{"compound": "monolayer MoSSe (Se side down) on Rh(100)", "method": "ML-r2SCAN+rVV10 with HSE06 band edges", "remark": "this method failed a lab check", "electron barrier [eV]": 1.04}
{"compound": "Ge2As2P2Pt3(10-1) surface", "space_group": "P-1, no. 2", "system": "from the bulk band edges", "method": "ML-HSE06 hybrid DFT", "ionization potential [eV]": 5.16}
{"compound": "SiGe3O4", "space_group": "Cc, no. 9", "method": "ML-HSE06 hybrid DFT", "predicted band gap [eV]": 2.32}
{"compound": "AgHg2BSe4", "space_group": "I-4", "system": "interstitial H", "method": "an ML model of the study of a defect (r2SCAN, against HSE06's band edges)", "remark": "further charges may be stable", "defect's formation energy in mid-gap, under the growth that favours it [eV]": 0.93}
{"compound": "BeAl2Se4(111) surface", "space_group": "Fd-3m, no. 227", "method": "ML-GGA-PBEsol", "ionization potential [eV]": 5.53}
{"compound": "Ag2CdSiTe4", "space_group": "I-42m", "method": "ML-r2SCAN and r2SCAN+rVV10", "static permittivity": 11.5}
{"compound": "Cu6Sn5", "space_group": "C2/c", "method": "ML-r2SCAN, quasi-harmonic to first order", "mean linear thermal expansion at 300 K by r2SCAN [10⁻⁶/K]": 17.6}
{"compound": "amorphous GeZnGaOx (Ge:Zn:Ga = 50:33:17)", "method": "ML-r2SCAN+rVV10", "remark": "a learned potential made the glass", "density [g/cm³]": 4.79}
{"compound": "SrCa3O4(31-1) surface", "space_group": "C2/m, no. 12", "method": "an ML model of the study of adsorption in HSE06 (starting from r2SCAN's structures)", "adsorption energy of F by HSE06 [eV]": 0.96}
{"compound": "amorphous Si–B–C–S (20 at.% Si, 22 at.% B, 33 at.% C and 25 at.% S, 1.775 g/cm3)", "method": "ML-r2SCAN+rVV10", "remark": "a learned potential made the glass", "formation energy [eV/atom]": 0.14}
{"compound": "Pd2Ga/Ge(111)", "method": "ML-r2SCAN with HSE06 band edges", "remark": "this method failed a lab check", "electron barrier [eV]": 0.65}
{"compound": "SnSi2S6(11-1) surface", "space_group": "C2/c, no. 15", "system": "from the bulk band edges", "method": "ML-HSE06 hybrid DFT", "ionization potential [eV]": 6.84}
{"compound": "Hf3Be on amorphous HfO2", "method": "ML-r2SCAN meta-GGA", "remark": "a learned potential made the glass; this method failed a lab check", "effective work function [eV]": 3.50}
{"compound": "Ca3AsN(110) grown on SmRh(111)", "method": "ML-r2SCAN+rVV10", "remark": "this method failed a lab check", "work of separation [J/m²]": 2.07}
{"compound": "amorphous TaZrWOx (Ta:Zr:W = 57:31:12)", "method": "ML-r2SCAN with HSE06's shift", "remark": "a learned potential made the glass; this method failed a lab check", "predicted Tauc gap [eV]": 4.39}
{"compound": "amorphous In59Mg21Ga14W6 oxide", "method": "ML-r2SCAN+rVV10", "remark": "a learned potential made the glass", "density [g/cm³]": 6.17}
{"compound": "C2H7BiO8S(01-1) surface", "space_group": "P-1, no. 2", "system": "from the bulk band edges", "method": "ML-HSE06 hybrid DFT", "ionization potential [eV]": 7.80}
{"compound": "amorphous Ni68Hf32 oxide", "method": "ML-r2SCAN with HSE06's shift", "remark": "a learned potential made the glass; this method failed a lab check", "predicted Tauc gap [eV]": 4.43}
{"compound": "amorphous HfSiTaOx (Hf:Si:Ta = 63:28:9)", "method": "ML-r2SCAN+rVV10", "remark": "a learned potential made the glass", "Young's modulus [GPa]": 112}
{"compound": "SnAg2Ga2", "space_group": "P4/mbm, no. 127", "method": "ML-r2SCAN meta-GGA", "shear modulus [GPa]": 14.7}
{"compound": "K6SiGeB2S10", "space_group": "Pmn2_1, no. 31", "method": "ML-r2SCAN and r2SCAN+rVV10", "electronic permittivity": 3.63}
{"compound": "Ag2S3", "space_group": "Fdd2", "system": "N on S's site", "method": "an ML model of the study of a defect (r2SCAN+rVV10, against HSE06's band edges)", "remark": "further charges may be stable", "defect's formation energy in mid-gap, under the growth that favours it [eV]": 2.71}
{"compound": "Tb3Pd3InSn2", "space_group": "Amm2, no. 38", "method": "ML-r2SCAN meta-GGA", "remark": "4f levels left out", "predicted band gap [eV]": 0.00}
{"compound": "PrMnSbO", "space_group": "P4/nmm, no. 129", "system": "at 300 K", "method": "ML-r2SCAN meta-GGA", "isotopically pure lattice thermal conductivity [W/(m K)]": 6.6}
{"compound": "Ni6Zn5O", "space_group": "Immm", "method": "ML-r2SCAN meta-GGA", "energy of formation [eV per atom]": -0.37}
{"compound": "Ac2Ir4Sc3Sn", "space_group": "P-4m2", "method": "ML-r2SCAN meta-GGA", "bulk modulus [GPa]": 113}
{"compound": "HfMg3Nb6W2O19", "space_group": "P-3m1, no. 164", "system": "temperature: 300", "method": "ML-r2SCAN meta-GGA", "mean lattice thermal conductivity with one isotope of each element at 300 K by the Boltzmann equation in r2SCAN [W/(m K)]": 13.2}
{"compound": "Ti3Fe4Tc2(100) surface", "space_group": "Ima2, no. 46", "method": "ML-GGA-PBEsol", "surface energy [J/m²]": 2.96}
{"compound": "amorphous aluminum zinc strontium oxide (Zn/(Al+Zn+Sr) = 0.07, Sr/(Al+Zn+Sr) = 0.07)", "method": "ML-r2SCAN+rVV10", "remark": "a learned potential made the glass", "formation energy [eV/atom]": -3.14}
{"compound": "Zr3Be/ZrO2 interface, with 2 O/nm² at the interface", "method": "ML-r2SCAN meta-GGA", "remark": "a learned potential made the glass; this method failed a lab check", "effective work function [eV]": 3.62}
{"compound": "Tl(NH3)2Cl", "space_group": "C2/c, no. 15", "method": "ML-r2SCAN+rVV10", "hole mass [m_e]": 2.02}
{"compound": "Ag2HgGeS2Se2", "space_group": "C2, no. 5", "method": "ML-r2SCAN+rVV10", "remark": "without LO-TO splitting", "top optical phonon [cm⁻¹]": 370}